| Compound | Symmetry | Method | Electron effective mass [m_e] |
|---|---|---|---|
| CaCd3O4 | Cmmm | ML-r2SCAN+rVV10 | 0.205 |
| Ti3Sn8H10Br2O17 | #5 | ML-r2SCAN+rVV10 | 7.2 |
| KCdSbCl6 | P312 | ML-r2SCAN+rVV10 | 1.27 |
| AgMgPO4 | #71 | ML-r2SCAN+U | 0.48 |
| MnSeO4·H2O | #15 | ML-r2SCAN+U | 0.53 |
| Y2(ON2)3 | #155 | ML-DFT-r2SCAN | 2.9 |
| Ra2Ca3Lu2Si4O16 | P21 | ML-DFT-r2SCAN | 0.45 |
| RbCsCdBr4 | P21/m | ML-r2SCAN+rVV10 | 0.42 |
| KGaSb2 | #136 | ML-r2SCAN+rVV10 | 0.29 |
| ordered K2.5Li0.5MnH7 | #33 | ML-DFT-r2SCAN | 3.1 |
| Ba2CoSbO6 | #2 | ML-r2SCAN+U, without spin-orbit coupling, over all directions | 20.3 |
| NaYbF4 | #1 | ML-DFT-r2SCAN | 48 |
| KCaCrF6 | #163 | ML-r2SCAN+U | 32 |
| FrRbF2 | #12 | ML-DFT-r2SCAN | 0.42 |
| scandium oxychloride | #59 | ML-r2SCAN+rVV10 | 2.14 |
| CaCo2O4 | #59 | ML-r2SCAN+U | 1.48 |
| AgIn2O4 | I-42m | ML-r2SCAN+rVV10 | 3.0 |
| K3VSe4 | #114 | ML-r2SCAN+rVV10 | 2.12 |
| Mg30NiCrO32 | P4/mmm | ML-r2SCAN+U | 15.8 |
| ordered Na2.25Li0.75InP2O8 | #9 | ML-DFT-r2SCAN | 0.57 |
| K2Cu2HfS4 | #12 | ML-DFT-r2SCAN | 0.56 |
| C4H6MnO6 | #19 | ML-r2SCAN+U+rVV10 | 12.7 |
| Rb3Cr3HfO8 | #166 | ML-DFT-r2SCAN | 1.89 |
| Cs3CuGe3W4S13 | P-1 | ML-r2SCAN+rVV10 | 2.22 |
| Ca4Se3O | P4/mmm | ML-r2SCAN+rVV10 | 0.45 |
| YVO4 | P-3m1 | ML-DFT-r2SCAN | 1.53 |
| Sr4CdO5 | #123 | ML-DFT-r2SCAN | 0.38 |
| K6VBr8 | Fm-3m | ML-r2SCAN+U+rVV10 | 1.06 |
| Rb2SrI3Cl | #71 | ML-r2SCAN+rVV10 | 0.40 |
| Sc2CdS4 thiospinel | - | ML-DFT-r2SCAN | 0.35 |
| TlBi3Se4I2 | #38 | ML-r2SCAN+rVV10 | 0.275 |
| Sr12Te9H4Pb5 | #148 | ML-r2SCAN+rVV10 | 0.68 |